Si on Ga's site in ZnGa3ON3 (P1) was studied in an ML model of the study of a defect (r²SCAN, against HSE06's band edges) (remark: further charges may be stable), where its E_f(defect) at EF = (EV + EC)/2 for the most favorable chemical potentials equals -0.37 eV.
Within ML-DFT (r2SCAN), a neutral Sn vacancy in Sn4TeSe3 (Pm) (Sn-rich) is found to have an E_f of 1.03 eV.
Ba8W4S5O15 (Cm) was studied in ML-r²SCAN+rVV10, where its static εr equals 17.4.
Within ML-DFT (r2SCAN), largely disordered CdTc on amorphous Al2O3 (remark: a learned potential made the glass; this method failed a lab check) is found to have an effective work function of 4.02 eV.